compound	symmetry	system	functional	remark	energy of formation for net charge +2 with the electron chemical potential at the VBM [eV]
Mg4P6N12O	I-43m	interstitial O, in the growth that favours it most	ML-r²SCAN with HSE06 band edges	further charges may be stable	2.14
Mg2MnGeP4	I-4	P vacancy, in the growth that favours it most	ML-r²SCAN with HSE06 band edges	further charges may be stable	1.26
orthorhombic Ag<sub>3</sub>AsS<sub>4</sub>	Pmn2<sub>1</sub>	N dopant on a S site, in the growth limit that most favours this defect	ML-r²SCAN with HSE06 band edges	further charges may be stable	3.70
monoclinic Mo<sub>2</sub>YSbO<sub>9</sub>	C2/c	O vacancy, in the growth limit that most favours this defect	ML-r²SCAN with HSE06 band edges	further charges may be stable	-3.29
monoclinic MnAg<sub>2</sub>SiS<sub>2</sub>Se<sub>2</sub>	C2	Si vacancy, in the growth limit that most favours this defect	ML-r²SCAN+rVV10 with HSE06 band edges	further charges may be stable	1.40
hexagonal YF<sub>3</sub>	P6<sub>3</sub>/m	Se dopant on a F site, in the growth limit that most favours this defect	ML-r²SCAN with HSE06 band edges	further charges may be stable	-4.30
rhombohedral InScO<sub>3</sub>	R-3	Mg dopant on a Sc site, in the growth limit that most favours this defect	ML-r²SCAN with HSE06 band edges	further charges may be stable	0.99
tetragonal TiBa<sub>3</sub>S<sub>5</sub>	I4/mcm	Al dopant on a Ti site, in the growth limit that most favours this defect	ML-r²SCAN+rVV10 with HSE06 band edges	further charges may be stable	0.76
monoclinic AcCa<sub>2</sub>SbO<sub>6</sub>	P2<sub>1</sub>/c	Ca vacancy, in the growth limit that most favours this defect	ML-r²SCAN with HSE06 band edges	further charges may be stable	1.85
triclinic ordered Hf<sub>0.75</sub>Zr<sub>0.25</sub>O<sub>2</sub>	P1	Sc dopant on a Hf site, in the growth limit that most favours this defect	ML-r²SCAN with HSE06 band edges	further charges may be stable	0.67
orthorhombic AuKSr<sub>4</sub>O<sub>6</sub>	Cmcm	Au vacancy, in the growth limit that most favours this defect	ML-r²SCAN with HSE06 band edges	further charges may be stable	2.04
rhombohedral La<sub>2</sub>Se<sub>3</sub>	R-3m	native Se interstitial, in the growth limit that most favours this defect	ML-r²SCAN+rVV10 with HSE06 band edges	further charges may be stable	0.22